Estimates, from a fitted model

For each compound: ML-estimated highest zone-centre phonon frequency [cm⁻¹]; ML-estimated Debye temperature θ_D [K]
Ta4Zr2C5, 687, 544
Ca2ScFeO5, 724, 519
Ga0.28Fe1.72O3, 695, 580
Sr2Fe0.91Ni0.09TeO6, 760, 439
Sr2Fe0.09Ni0.91TeO6, 756, 393
Ba3B2TeO5, 1457, 231
Cr2Te2P2S17, 611, 216
Ca2CoO2Br2, 586, 279